Surrogate-model predictions

With surrogate HSE06, we obtain for Y on the Hf sublattice directly beside an extra Be atom between lattice sites in monoclinic HfO2 a binding energy when E_F lies at the host's own trapped hole's level of 0.15 eV.